# A fitted model's guesses for known or invented materials (not calculations)

Q: What does ML-r2SCAN meta-GGA give for amorphous In21Ge12S40Se27 (remark: a learned potential made the glass)?
A: The dielectric constant κ (static) is 12.2.

Task: estimate the ML-r2SCAN meta-GGA result for aluminum zirconium oxynitride glass (Al₀.₉₄Zr₀.₀₆O₀.₈₃N₀.₄₆₇) (remark: a learned potential made the glass).
Answer: dielectric constant κ (static) 10.1

Task: estimate the ML-r2SCAN meta-GGA result for Si₀.₆₄Mg₀.₂₄Y₀.₁₂Ox glass (remark: a learned potential made the glass).
Answer: dielectric constant κ (static) 6.80

Q: What does ML-r2SCAN meta-GGA give for Al₀.₇₇Si₀.₁₄Hf₀.₀₆La₀.₀₃Ox glass (remark: a learned potential made the glass)?
A: The dielectric constant κ (static) is 9.0.

Task: estimate the ML-r2SCAN meta-GGA result for TiSiHfOx glass (Ti:Si:Hf = 65:23:12) (remark: a learned potential made the glass).
Answer: dielectric constant κ (static) 17.8

Task: estimate the ML-r2SCAN meta-GGA result for N₀.₅₁P₀.₃₉H₀.₁ glass (ρ = 2.849 g/cm³) (remark: a learned potential made the glass).
Answer: dielectric constant κ (static) 7.9

Q: What does ML-r2SCAN meta-GGA give for amorphous Ge8Se83S9 (remark: a learned potential made the glass)?
A: The dielectric constant κ (static) is 7.7.

Task: estimate the ML-r2SCAN meta-GGA result for In₀.₅₁Sn₀.₃₆W₀.₁₃Ox glass (remark: a learned potential made the glass).
Answer: dielectric constant κ (static) 15.9

Q: What does ML-r2SCAN meta-GGA give for Se₀.₆₁Sb₀.₃₄Ag₀.₀₅ glass (remark: a learned potential made the glass)?
A: The dielectric constant κ (static) is 27.4.

Task: estimate the ML-r2SCAN meta-GGA result for zinc gallium indium oxide glass (Zn₀.₇₈Ga₀.₁₉In₀.₀₃O₁.₁₁) (remark: a learned potential made the glass).
Answer: dielectric constant κ (static) 12.2

Q: What does ML-r2SCAN meta-GGA give for Se₀.₅₅As₀.₄₅ glass (remark: a learned potential made the glass)?
A: The dielectric constant κ (static) is 11.4.

Task: estimate the ML-r2SCAN meta-GGA result for amorphous Ta54Y46 oxide (remark: a learned potential made the glass).
Answer: dielectric constant κ (static) 19.3

Task: estimate the ML-r2SCAN meta-GGA result for Se₀.₅₄Ge₀.₃Ga₀.₁Te₀.₀₆ glass (remark: a learned potential made the glass).
Answer: dielectric constant κ (static) 14.7

Q: What does ML-r2SCAN meta-GGA give for amorphous Y48Si32Al20 oxide (remark: a learned potential made the glass)?
A: The dielectric constant κ (static) is 11.5.

Task: estimate the ML-r2SCAN meta-GGA result for amorphous Pb48Al27Si25 oxide (remark: a learned potential made the glass).
Answer: dielectric constant κ (static) 12.7

Q: What does ML-r2SCAN meta-GGA give for amorphous As24Ta6Se70 (remark: a learned potential made the glass)?
A: The dielectric constant κ (static) is 11.2.

Task: estimate the ML-r2SCAN meta-GGA result for Se₀.₇₇Sn₀.₁₂In₀.₁₁ glass (remark: a learned potential made the glass).
Answer: dielectric constant κ (static) 14.2

Q: What does ML-r2SCAN meta-GGA give for amorphous Ge28Sb24Se48 (remark: a learned potential made the glass)?
A: The dielectric constant κ (static) is 22.9.

Q: What does ML-r2SCAN meta-GGA give for indium zinc tin oxide glass (Zn/(In+Zn+Sn) = 0.4, Sn/(In+Zn+Sn) = 0.05) (remark: a learned potential made the glass)?
A: The dielectric constant κ (static) is 15.0.

Q: What does ML-r2SCAN meta-GGA give for silicon-carbon glass (82 at.% Si and 18 at.% C, ρ = 2.454 g/cm³) (remark: a learned potential made the glass)?
A: The dielectric constant κ (static) is 18.1.

Q: What does ML-r2SCAN meta-GGA give for Si₀.₄₆B₀.₄₂P₀.₁₂Ox glass (remark: a learned potential made the glass)?
A: The dielectric constant κ (static) is 3.77.

Task: estimate the ML-r2SCAN meta-GGA result for Ge₀.₅₈Se₀.₂₉Sb₀.₁₃ glass (remark: a learned potential made the glass).
Answer: dielectric constant κ (static) 24.4

Q: What does ML-r2SCAN meta-GGA give for gallium hafnium yttrium oxynitride glass (Ga₀.₄₉Hf₀.₄Y₀.₁₁O₁.₄₈N₀.₁₄₆) (remark: a learned potential made the glass)?
A: The dielectric constant κ (static) is 15.9.

Task: estimate the ML-r2SCAN meta-GGA result for Hf₀.₅In₀.₂₃Ga₀.₂₃Zr₀.₀₄Ox glass (remark: a learned potential made the glass).
Answer: dielectric constant κ (static) 16.9